- amorphous In40S60: ML-r2SCAN+rVV10 (remark: a learned potential made the glass) volumetric mass density 4.68 g/cc